Estimated by a model fitted to DFT

estimated r2SCAN run on Sc2O3 (Ia-3), vacancy-mediated Re diffusion, bixbyite, on Sc's site, paired with a vacancy of Sc, charge -4 finished: kinetic barrier to long-range diffusion = 2.89 eV
estimated r2SCAN run on Ga2O3 (C2/m), P in interstitial configuration [+1], β-phase finished: energy barrier for diffusion (excluding formation) = 0.81 eV